Predictions of a model fitted to DFT for known or invented materials.

Calculations on the Mn-Co-Al compound MnCo10Al9 [Immm] with ML-DFT (r2SCAN) yield a bulk modulus of 179 GPa.
Calculations on Au(111) on top of Hf-terminated orthorhombic perovskite-type SrHfO3(010) with ML-r2SCAN+rVV10 with HSE06 band edges yield an electron barrier of 3.30 eV.
Calculations on In0.875Al0.125P0.9375Sb0.0625/AlAs0.8125Sb0.1875 on GaAs0.625Sb0.375(001) with ML-HSE06 + SOC (remark: this method failed a lab check) yield an electron barrier from the first layer into the second of 0.28 eV.
Calculations on K4Al3Te3As3Au3 [R-3m] with ML-DFT (r2SCAN) yield a bulk modulus of 34.2 GPa.
Calculations on F migration by the vacancy mechanism in Cr2(SO4)F [C2/c] (charge: -1, path: the easiest) with ML-r2SCAN on a learned potential's paths yield a migration barrier of 1.08 eV.
Calculations on the HfN(100)/1L-PdSe2 contact with ML-r2SCAN+rVV10 with HSE06 band edges (remark: this method failed a lab check) yield an electron barrier of 1.00 eV.
With ML-r2SCAN+rVV10 with HSE06 band edges, we obtain for Rh(111) on top of rock salt-type MgO(110) an electron barrier of 3.37 eV.
With ML-r2SCAN with HSE06 band edges, we obtain for ErSi on N-terminated diamond(111) (remark: this method failed a lab check; 4f levels left out) an electron barrier of 1.50 eV.
With ML-DFT (r2SCAN), we obtain for the (1 4 0) Sr2VO4F surface [Pbcm] a surface energy of 0.64 J/m².
Calculations on HfTl on top of a-HfO2 with ML-DFT (r2SCAN) (remark: a learned potential made the glass) yield a unrelaxed work of separation of 1.70 J/m².
Calculations on Ni alloyed with Si (T = 600 K) with ML-DFT (r2SCAN) yield a free energy of segregation to grain boundaries of -0.40 eV.
Calculations on NbSeO5 [P1] with ML-r2SCAN and r2SCAN+rVV10 yield a static dielectric constant of 18.1.
With ML-hybrid DFT (HSE06), we obtain for Rb2SiCl6 [Fm-3m] an estimated band gap of 4.39 eV.
With ML-r2SCAN+rVV10 with HSE06 band edges, we obtain for cubic BaO(100) on cubic MnSe(100) a valence offset (film less substrate) of -2.41 eV.
With ML-r2SCAN+rVV10, we obtain for amorphous AlAgGe alloy (atomic ratio Al:Ag:Ge = 71:12:17) (remark: a learned potential made the glass) a density of 4.47 g/cm³.
Calculations on Mg2ZnCu2Pt2Au [Pmmm] with ML-DFT (r2SCAN) yield a resistivity at 300 K of 5.1 μΩ cm.
Calculations on the Sc-Mo-Cr compound Sc2MoCr [P4/mmm] with ML-DFT (r2SCAN) yield a plasma frequency of 4.04 eV.
Calculations on amorphous FeTiCo alloy (atomic ratio Fe:Ti:Co = 64:27:9) with ML-DFT (r2SCAN) (remark: a learned potential made the glass; the modulus is about 15% above a fully relaxed glass's) yield a Young's modulus of 131 GPa.
Calculations on Lu3La on top of a-Al2O3 with ML-DFT (r2SCAN) (remark: a learned potential made the glass) yield a unrelaxed work of separation of 4.01 J/m².
With ML-r2SCAN+rVV10, we obtain for the (3 3 1) Pb7GeTe8 surface [Fm-3m] (from the bulk band edges) an ionization potential of 4.45 eV.
Calculations on BaZr5Be2Zn2Ge4 [P-3m1] with ML-DFT (r2SCAN) yield a resistivity at 300 K of 55 μΩ cm.
With ML-r2SCAN+rVV10 with HSE06 band edges, we obtain for trigonal SnSe2(0001) on trigonal HfS2(0001) a valence offset (film less substrate) of 0.39 eV.
With ML-DD-RSH-CAM, we obtain for Nb on O's site in ZrCO4 [P-1] (remark: further charges may be stable) a transition level above valence band (0/-1) of 5.46 eV.
Calculations on the interface of SrSnxGe1−xO3 (x = 0.75) with KxAg1−xTaO3 (x = 0.5), coherently strained to (001)-oriented SrHf0.5Ti0.5O3 with an ML model of a dielectric-dependent hybrid + SOC (remark: this method failed a lab check) yield a hole barrier from the first layer into the second of -0.59 eV.
With ML-r2SCAN+rVV10 with HSE06 band edges, we obtain for rhombohedral ZnGeO3(0001) on HfO2(110) (Pca21) a valence offset (film less substrate) of -0.43 eV.
With ML-DFT (r2SCAN), we obtain for amorphous Sc40Au38Zr22 oxynitride with 11% N (remark: a learned potential made the glass) a static dielectric constant of 21.6.
Calculations on a dilute Sn solute in Rh [Fm-3m] with ML-DFT (r2SCAN) yield a heat of solution from its element of -0.70 eV.
Calculations on LaCe6Pa2Tl9Se18 [C2/m] with ML-r2SCAN+rVV10 yield a formation energy of -1.48 eV per atom.
With ML-hybrid DFT (HSE06), we obtain for Sb at the Mg position (Sb(Mg)) in magnesium silicon arsenide [I-42d] (remark: further charges may be stable) a transition level above valence band (0/-1) of 1.71 eV.
Calculations on a trigonal HfS2(0001)/trigonal Te(10-10) stack with ML-r2SCAN+rVV10 (remark: this method failed a lab check) yield a work of separation of 0.22 J/m².
With ML-r2SCAN+U+rVV10, we obtain for Sr2Ni5O12 [P-1] a shear modulus of 49 GPa.
Calculations on orthorhombic Ag2O3(010) on tetragonal CuInS2(110), coincidence cell 2 with ML-r2SCAN+rVV10 with HSE06 band edges yield a valence offset (film less substrate) of -0.78 eV.